# Machine-learning estimates for real and hypothetical materials (not first-principles results)

Compound  Space group  Theory  Work function [eV]
Cd2N9Sc5Y2Zr (10-14) surface  P63/mmc, no. 194  ML-DFT-r2SCAN  3.16
CoNi4V3 (001) surface  I4/mmm, no. 139  ML-DFT-r2SCAN  4.51